Approximate values from a learned model for possibly hypothetical materials (not calculations).

With ML-DFT-r2SCAN, we obtain for TaZnAl4 (Pmmm) an elastic constant (C44) of 67.0 GPa.
With ML-DFT-r2SCAN, we obtain for Cs2Y2S3 (R-3m) an elastic constant (C44) of 13.9 GPa.